Calculated results with some random noise added

When substitutional Lu on the Hf site immediately neighbouring W substituting for Hf in monoclinic HfO2 in P21/c is calculated with approximate HSE06, the binding energy for Lu_Hf(-1) + W_Hf(-1) → Lu_Hf–W_Hf(-2) is 0.17 eV.

We ran approximate HSE06 on Ca on Al's site next to Si on Al's site in α-Al2O3 in R-3c and found that its binding energy evaluated at the valence band's top is -0.06 eV.

We ran approximate HSE06 on a nearest-neighbor pair of the gallium vacancy and zinc in place of one gallium atom in wurtzite GaN in P63mc (remark: Zn_Ga–v_Ga(+1) can rearrange into a lower defect; the host may rearrange around Zn_Ga–v_Ga(+1); Zn_Ga–v_Ga can rearrange into a lower defect) and found that its binding energy (positive if they attract) (Zn_Ga(0) + v_Ga(+1) → Zn_Ga–v_Ga(+1)) is 1.39 eV.

We ran approximate HSE06 on the Pt_Si-Te_Si pair in diamond cubic Si in Fd-3m and found that its binding energy of the neutral pair is 1.52 eV.

We ran approximate HSE06 on one C atom in place of a host Si atom next to B at a site normally held by Si in 3C-SiC and found that its binding energy (positive if they attract) (between neutral defects) is 0.5 eV.

When aluminum on the gallium site paired with the oxygen vacancy in InGaZnO4 in P2/m (an ordered alloy) is calculated with approximate HSE06, the binding energy (positive if they attract) (Al_Ga(0) + v_O(0) → Al_Ga–v_O(0)) is 0.36 eV.